Compound & Method & Remark & Electron barrier from the first layer into the second [eV] \\
\hline
GaAs/In$_{0.1875}$Ga$_{0.8125}$As$_{0.125}$Sb$_{0.875}$, (001) orientation, at the in-plane lattice constant of InP & ML-HSE06 + spin-orbit coupling & this method failed a lab check & 0.44 \\
In$_{0.625}$Al$_{0.1875}$Ga$_{0.1875}$P/In$_{0.1875}$Al$_{0.3125}$Ga$_{0.5}$P, (001) orientation, at the in-plane lattice constant of GaAs & ML-HSE06 + spin-orbit coupling & this method failed a lab check & -0.10 \\
In$_{0.5}$Ga$_{0.5}$As$_{0.3125}$P$_{0.6875}$/GeSn (Sn fraction 0.03125), (110) orientation, at the in-plane lattice constant of Ge & ML-HSE06 + spin-orbit coupling & this method failed a lab check & -0.14 \\
MgSe/Al0.75Ga0.25Sb on InP(001) & ML-HSE06 + spin-orbit coupling & this method failed a lab check & 0.09 \\